Estimates, from a fitted model

# ML-estimated shear modulus G [gigapascals]; ML-estimated bulk modulus B [GPa]; ML-estimated atomic volume [Å³]; ML-estimated enthalpy of formation ΔH_f [eV/at.]; ML-estimated room-temperature thermal conductivity [W/(m K)]
cubic FeSb (space group #216): 55 84 17.85 -0.08 5.6
Fe0.47Co0.53As2: 101 138 15.41 -0.29 7.1
Gd2NiIn2O7: 65 166 12.77 -2.60 3.5
Ga0.09Cu2Ge0.91Se3: 21.8 47.6 21.7 -0.31 1.6
Y2Cr2C3: 72 155 13.34 -0.43 9
Ti3Si0.4Ge0.6C2: 133 174 12.15 -0.90 32
TaPSc2O8: 80 190 11.22 -3.37 5.3
Zr2Al0.8Sn0.2C: 92 130 17.16 -0.81 21
DyTl3: 17.1 54 25.5 -0.33 34
Mn2Ni7: 83 162 11.55 -0.14 67
CsFeAlP2HO9: 35.0 58 13.29 -2.45 2.6
Si0.98Al0.02O1.984H0.019: 44.9 57 13.15 -3.11 5.9
NiSnCl6: 11.9 16.8 24.2 -1.09 1.4
Zn0.74Fe0.036Cu0.144Mg0.08Al2O4: 99 206 9.53 -3.04 9
Co2CS4: 31.4 59 16.45 -0.26 2.8
Ba0.92Ni4Sb9.75Sn2.25: 41.6 77 23.6 -0.31 12